Surrogate-model predictions

1. cubic YB6(111)/rhombohedral Ba3Nb2O8(0001) stack: ML-estimated r2SCAN+rVV10 (remark: this method failed a lab check: work of separation) interfacial work of separation 1.1 J/m^2
2. I4/mcm Ta2Ni(110) on P4/mmm Sr2Nb5O9(001): ML-estimated r2SCAN+rVV10 interfacial work of separation 2.9 J/m^2
3. bcc W(111)/bcc V(100) stack: ML-estimated r2SCAN+rVV10 interfacial work of separation 5.4 J/m^2
4. Ir(111) in contact with PdSi(111): ML-estimated r2SCAN+rVV10 (remark: this method has passed no lab check, and failed one on pairs that react) interfacial work of separation 3.7 J/m^2
5. P4/mbm Nb3B2(111) on P4/mbm V3B2(100): ML-estimated r2SCAN+rVV10 interfacial work of separation 5.7 J/m^2
6. Tl(0001) in contact with Sn-terminated Zr2SnC(0001): ML-estimated r2SCAN+rVV10 (remark: this method has passed no lab check, and failed one on pairs that react) interfacial work of separation 1.4 J/m^2
7. P63/m Ti3Se4(10-10) on R-3m Pt3Te4(0001): ML-estimated r2SCAN+rVV10 interfacial work of separation 1 J/m^2
8. tetragonal Zr2Si(101)/rhombohedral Ti5Al2C3(0001) stack: ML-estimated r2SCAN+rVV10 interfacial work of separation 3.4 J/m^2
9. tetragonal Nb4O5(100)/orthorhombic MgSiN2(100) stack: ML-estimated r2SCAN+rVV10 (remark: this method failed a lab check: work of separation) interfacial work of separation 3 J/m^2
10. rock-salt PaN(111)/orthorhombic Al4CO4(110) stack: ML-estimated r2SCAN+rVV10 (remark: this method failed a lab check: work of separation) interfacial work of separation 1.9 J/m^2
11. cubic TiRu(100)/cubic LuPd(110) stack: ML-estimated r2SCAN+rVV10 interfacial work of separation 3.7 J/m^2
12. cubic LiZn(111)/hexagonal Nb5N6(0001) stack: ML-estimated r2SCAN+rVV10 interfacial work of separation 2.7 J/m^2